Rough figures, taken from calculations and perturbed at random

alpha-quartz SiO2 in P3221, interstitial F beside an Al atom occupying a Si site; approximate HSE06 (remark: Al_Si–F_i(0) can rearrange into a lower defect; Al_Si–F_i can rearrange into a lower defect; F_i can rearrange into a lower defect); binding energy (positive if they attract) (between neutral defects): 1.67 eV
β-Si3N4, C in place of one Si atom next to a Mg_Si substitution; approximate HSE06; complex binding energy for total charge 0: 2.62 eV